Task: estimate the ML-r2SCAN+U result for the (10-1) surface of monoclinic IrFeCs4O6 (C2) (from the bulk band edges).
Answer: electron affinity χ 2.01 eV

Q: What does ML-r2SCAN meta-GGA give for monoclinic Be2Ge2As3P (C2)?
A: The specific heat at constant volume at 298 K is 0.400 J/(g K).

Task: estimate the ML-r2SCAN shifted to the HSE06 gap result for tetragonal BiGaRu2Ti2 (I-42d).
Answer: refractive index at 589 nm 6.13

Q: What does ML-r2SCAN meta-GGA give for monoclinic Sr3SiNiAu3 (C2/m)?
A: The ε1 at 633 nm is -3.4.

Q: What does ML-r2SCAN meta-GGA give for cubic RhHf3 (Pm-3m)?
A: The R at λ = 633 nm is 62.7 %.

Task: estimate the ML-r2SCAN shifted to the HSE06 gap result for rhombohedral Sr10N5Br4Cl (R-3m).
Answer: E_onset (direct absorption, α = 10/μm) 3.52 eV

Q: What does ML-r2SCAN+rVV10 give for C12H6Cl4 (C2/c)?
A: The predicted ∂Eg/∂(ln V) is 1.00 eV.

Task: estimate the ML-r2SCAN meta-GGA result for monoclinic Sc13Nd26Ge2Sb4 (C2/m).
Answer: g(EF) 0.90 per eV per atom

Task: estimate the ML-r2SCAN+U shifted to the HSE06 gap result for rhombohedral SnCoF6 (R-3).
Answer: Abbe's number 61.1

Task: estimate the ML-HSE06 hybrid DFT result for monoclinic Be8Rb16AsP7H8 (P2_1/m).
Answer: predicted minimum direct band gap 2.67 eV

Task: estimate the ML-r2SCAN+rVV10 with HSE06 band edges result for P63/mmc Re(10-10) on Fm-3m Cs2PbCl6(111) (remark: this method failed a lab check).
Answer: Schottky barrier to the valence band 2.64 eV

Q: What does ML-r2SCAN+rVV10 and r2SCAN give for Ag2In2TeS3 (C2)?
A: The max. e31,f (clamped film) is 0.40 C/m2.

Task: estimate the ML-r2SCAN meta-GGA result for monoclinic Ga2RhY2 (C2/m).
Answer: resistivity × MFP, worst axis 49.3 ×10⁻¹⁶ Ω m²

Q: What does ML-r2SCAN meta-GGA give for Sm3Ta8Co6Ge4 (P3221)?
A: The interband imaginary permittivity ε″ at 2 eV is 24.1.

Task: estimate the ML-r2SCAN meta-GGA result for hexagonal CrMoSiS (P6_3mc).
Answer: solar absorptance of an opaque sample 47.6 %

Task: estimate the ML-r2SCAN meta-GGA result for tetragonal Au9Mn2Sb (P4/mmm).
Answer: E-modulus 54 GPa